Values estimated by a neural network for real and hypothetical materials:

Task: estimate the ML-r2SCAN result for Pt2In2Zn (space group #14).
Answer: resistivity times mean free path 15.8 ×10⁻¹⁶ Ω m²

Q: What does ML-r2SCAN give for Au3Pt4As2 (space group C2/m)?
A: The resistivity times mean free path is 16.3 ×10⁻¹⁶ Ω m².

Q: What does ML-r2SCAN give for La8Zn12CuPd16O3 (space group P-4m2)?
A: The resistivity times mean free path is 22.6 ×10⁻¹⁶ Ω m².

Task: estimate the ML-r2SCAN result for Ti2TaZn2 (space group #139).
Answer: resistivity times mean free path 12.4 ×10⁻¹⁶ Ω m²

Q: What does ML-r2SCAN give for SrSc2Zn18Cu3 (space group #123)?
A: The resistivity times mean free path is 14.7 ×10⁻¹⁶ Ω m².

Q: What does ML-r2SCAN give for Y2Ni3Zn9 (space group Cmcm)?
A: The resistivity times mean free path is 16.2 ×10⁻¹⁶ Ω m².

Task: estimate the ML-r2SCAN result for YRhGa2 (space group #63).
Answer: resistivity times mean free path 11.8 ×10⁻¹⁶ Ω m²

Task: estimate the ML-r²SCAN+rVV10 result for AuPb2Na2 (space group #12).
Answer: resistivity times mean free path 26.8 ×10⁻¹⁶ Ω m²

Q: What does ML-r2SCAN give for Cu4Mg3 (space group #176)?
A: The resistivity times mean free path is 9.8 ×10⁻¹⁶ Ω m².

Task: estimate the ML-r2SCAN result for HfZr3C2 (space group #212).
Answer: resistivity times mean free path 27.9 ×10⁻¹⁶ Ω m²

Q: What does ML-r2SCAN give for Zr8Mn6RuPt (space group Cmmm)?
A: The resistivity times mean free path is 17.6 ×10⁻¹⁶ Ω m².

Task: estimate the ML-r2SCAN result for Fe6Ir19Pd3 (space group #123).
Answer: resistivity times mean free path 11.5 ×10⁻¹⁶ Ω m²